Predictions of a model fitted to DFT for possibly hypothetical materials.

crystal	method	remark	valence band offset (Al$_{0.4375}$Ga$_{0.5625}$As relative to In$_{0.5}$Al$_{0.25}$Ga$_{0.25}$P) [eV]
Al$_{0.4375}$Ga$_{0.5625}$As/In$_{0.5}$Al$_{0.25}$Ga$_{0.25}$P heterostructure (substrate: InP(001))	ML-HSE06 + spin-orbit coupling	this method failed a lab check	0.34